| crystal | space group | method | remark | result |
|---|---|---|---|---|
| rhombohedral Ba₃Y₄O₉ | R32 | ML-r2SCAN | - | electronic permittivity 3.92 |
| hexagonal Zr (0001) deposited on trigonal BaMg₂Sb₂ (101̄1) | - | ML-r2SCAN+rVV10 | this method failed a lab check | work of separation 1.47 J/m² |